{"formula": "InP/Zn0.8125Cd0.125Mg0.0625S0.125Se0.875 heterojunction, pseudomorphic on GaAs(110)", "xc": "ML-HSE06 + spin-orbit coupling", "remark": "this method failed a lab check", "hole barrier from the first layer into the second [eV]": 0.75}
{"formula": "a-Zr0.75Si0.16Sc0.09Ox", "xc": "ML-r²SCAN", "remark": "a learned potential made the glass", "static dielectric constant": 19.5}
{"formula": "Rb4WS5", "sg": "P21/m", "xc": "ML-r²SCAN", "energy of formation [eV per atom]": -1.15}
{"formula": "Ag2ZnSiTe4", "sg": "I-4", "case": "Zn-site Li", "xc": "ML-HSE06", "remark": "further charges may be stable", "transition level above valence band (0/-1) [eV]": 0.04}